Machine-learning estimates, not calculations

θ-Al2O3, Hf at an Al site beside Cu substituting for Al / estimated HSE06 (remark: shallow levels aren't counted) / thermodynamic -2/-3 level above the valence band: 6.53 eV